Approximate values: calculated results with some random noise added.

For reference, the approximate HSE06 migration barrier for 3D percolation for Co migration by the interstitial mechanism in In2O3 (Ia-3, bixbyite, charge +3) (remark: At the highest saddle the closed shell isn't the lowest electronic state; If the spin changes on the way, to 2 unpaired electrons, the barrier in r2SCAN in the smaller cell could be as low as 1.27 eV; If the spin changes on the way, to 4 unpaired electrons, the barrier in r2SCAN could be as low as 1.04 eV; If the spin changes on the way, to 4 unpaired electrons, the barrier in HSE06 could be as low as 0.83 eV) is about 2.1 eV.
In approximate HSE06, the migration barrier for 3D percolation associated with Fe migration by the interstitial mechanism in BAs (F-43m, zinc-blende, charge 0, unpaired electrons: 2) is about 2.01 eV.
The approximate HSE06 result for the migration barrier for 3D percolation of vacancy-mediated S diffusion on the P sublattice in GaP (gallium phosphide) (doubly positive) (remark: The guest and the vacancy have formal charges of one sign, so they may repel, and be kept together only by the definition) is 2.5 eV.
Estimated E_mig along [0 0 1] for Ag_i migration in α-quartz silica (singly positive) (approximate r2SCAN): 0.23 eV.
The approximate HSE06 number for the migration barrier for 3D percolation of O_i migration in fluorite-type calcium fluoride (net charge 0) is 0.18 eV.
The E_mig along [0 0 1] for Ru migration by the interstitial mechanism in HfO2 (Pca21, polar orthorhombic, charge +1, unpaired electrons: 1), according to approximate r2SCAN, is about 2.35 eV.
With approximate HSE06, the E_mig along [0 0 1] for W_i migration in rutile germanium dioxide (net charge +6) (remark: r2SCAN's barrier changed by -0.87 eV from the smaller supercell to the larger, so it may not be converged in the cell's size; In r2SCAN a form with the displaced host atom further from the guest, or the host further rearranged, lies up to 0.9 eV below the lowest compact form) is about 1.5 eV.
In this work, the E_mig along [0 1 0] for Sb migration by the interstitial mechanism in YF3 (Pnma, orthorhombic, charge +3) at the approximate r2SCAN level is 1.4 eV.
For Au migration by the interstitial mechanism in HfZrO4 (Pc, ordered ferroelectric, charge +3) (remark: r2SCAN's barrier changed by +0.33 eV from the smaller supercell to the larger, so it may not be converged in the cell's size), we find the approximate HSE06 E_mig along [1 0 0] to be 1.84 eV.
For Ni migration by the vacancy mechanism in TiN (Fm-3m, rock-salt, on Ti's site, paired with a vacancy of Ti), we find the approximate r2SCAN migration barrier for 3D percolation to be 2.70 eV.
Applied to Ca_i migration in monoclinic zirconia (doubly positive), approximate HSE06 gives the 2D migration barrier in the (-1 0 2) plane as 2.20 eV.
